Machine-learning estimates, not calculations

{"formula": "quartz-type GeO2", "case": "S substituting for O as a nearest neighbour of Si on the Ge sublattice", "xc": "surrogate HSE06", "binding energy (positive if they attract) (S_O(+1) + Si_Ge(0) → S_O–Si_Ge(+1)) [eV]": -0.21}
{"formula": "4H-SiC", "case": "nearest-neighbor pair of a Cr_i interstitial and C substituting for Si", "xc": "ML-predicted HSE06", "binding energy with the Fermi level at the valence band's top [eV]": 1.63}
{"formula": "zinc-blende SiGe", "sg": "F-43m", "case": "Y_Ge-H_i complex, an ordered alloy", "xc": "surrogate HSE06", "remark": "shallow levels aren't counted", "transition level above valence band (0/-2) [eV]": 1.01}
{"formula": "ZnSe", "sg": "F-43m", "case": "W migration by the vacancy mechanism, zinc-blende, on Zn's site, paired with a vacancy of Zn, charge 0", "xc": "ML-r2SCAN", "migration barrier [eV]": 1.88}
{"formula": "monoclinic ZrO2", "sg": "P21/c", "case": "Ba on Zr's site next to interstitial vanadium (V, which isn't a vacancy)", "xc": "ML-predicted DFT-HSE06", "binding energy E_b (Fermi level at the host's own trapped hole's level, energy released on pairing) [eV]": -0.28}
{"formula": "rhombohedral LaAlO3", "case": "nearest-neighbour pair of F at an interstitial site and substitutional As on the Al site", "xc": "surrogate HSE06", "remark": "shallow levels aren't counted", "location of ε(+2/+1) above the valence band edge [eV]": 0.47}
{"formula": "zinc-blende GaAs", "case": "C atom at an interstitial site paired with a Li interstitial", "xc": "ML-predicted HSE06", "pair binding energy (C_i(0) + Li_i(+1) → C_i–Li_i(+1)) [eV]": 0.49}
{"formula": "zinc-blende InP", "sg": "F-43m", "case": "first-neighbour pair formed by Sn occupying one In site and B on the In sublattice", "xc": "estimated HSE06", "binding energy at E_F = mid-gap [eV]": -0.03}
{"formula": "theta-Al2O3", "sg": "C2/m", "case": "Be on Al's site next to P on O's site", "xc": "estimated HSE06", "charge-conserving binding energy for Be_Al(-1) + P_O(+1) → Be_Al–P_O(0) [eV]": 1.31}
{"formula": "Hf0.5Zr0.5O2 in hafnia's polar orthorhombic form, with Hf and Zr in alternate (001) planes", "case": "Na on Hf's site next to W on Hf's site", "xc": "ML-HSE06", "energy released by the reaction Na_Hf(-3) + W_Hf(-3) → Na_Hf–W_Hf(-6) [eV]": -1.05}
{"formula": "m-HfO2", "case": "first-neighbour pair formed by the Na_i defect and C on the O sublattice", "xc": "ML-predicted HSE06", "binding energy (positive if they attract) (C_O(-2) + Na_i(+1) → C_O–Na_i(-1)) [eV]": 0.81}
{"formula": "wurtzite GaN", "case": "Ge atom occupying a Ga site next to Hf substituting for Ga", "xc": "estimated HSE06", "binding energy of the 0 complex [eV]": -0.43}
{"formula": "diamond (C)", "case": "Si on the C sublattice and Sn occupying one C site on neighbouring sites", "xc": "ML-predicted HSE06", "binding energy (positive if they attract) (Si_C(0) + Sn_C(0) → Si_C–Sn_C(0)) [eV]": -3.18}
{"formula": "zinc-blende CdTe", "sg": "F-43m", "case": "F_Te-S_Te complex", "xc": "estimated HSE06", "Fermi-level-dependent binding energy at the conduction band's bottom [eV]": 0.21}
{"formula": "cubic In2O3", "case": "complex of S substituting for O and Se in place of one O atom", "xc": "ML-estimated HSE06", "remark": "shallow levels aren't counted", "+6/+4 level below the conduction band minimum [eV]": 2.12}
{"formula": "cubic BN", "case": "first-neighbour pair formed by substitutional Zn on the B site and Na substituting for B", "xc": "estimated HSE06", "reaction energy gain for Na_B(+1) + Zn_B(0) → Na_B–Zn_B(+1) [eV]": 1.09}
{"formula": "bulk 2H-WSe2", "case": "O interstitial paired with O on the Se sublattice at nearest-neighbour distance", "xc": "estimated HSE06", "binding energy with the Fermi level at mid-gap [eV]": 0.52}
{"formula": "cubic Sc2O3", "sg": "Ia-3", "case": "Mn_Sc-V_O pair", "xc": "ML-HSE06", "binding energy (positive if they attract) (between neutral defects) [eV]": 2.22}
{"formula": "YOF", "case": "Mn(i) in the +3 charge state, rhombohedral", "xc": "ML-estimated r2SCAN", "energy barrier for diffusion (excluding formation) [eV]": 2.16}
{"formula": "TiN", "case": "Ru_N-V_N pair, rock-salt", "xc": "surrogate r2SCAN", "energy barrier for diffusion (excluding formation) [eV]": 3.95}
{"formula": "cubic BAs", "sg": "F-43m", "case": "Hf_B-Si_B complex", "xc": "estimated HSE06", "E_B (neutral) [eV]": -0.2}
{"formula": "Si2N2O", "sg": "Cmc21", "case": "Zn on the Si sublattice with the Y-on-Si substitution as its nearest neighbour", "xc": "surrogate HSE06", "remark": "shallow levels aren't counted", "position of the 0/-1 level above the VBM [eV]": 1.38}
{"formula": "wurtzite AlN", "sg": "P63mc", "case": "As_N-As_N complex", "xc": "ML-HSE06", "remark": "shallow levels aren't counted", "transition level above valence band (+3/+2) [eV]": 0.29}
{"formula": "rutile TiO2", "case": "nearest-neighbor pair of a N atom at an interstitial site and Sn on the Ti site", "xc": "surrogate HSE06", "remark": "shallow levels aren't counted", "energy of the +1/0 transition above the valence band top [eV]": 1.85}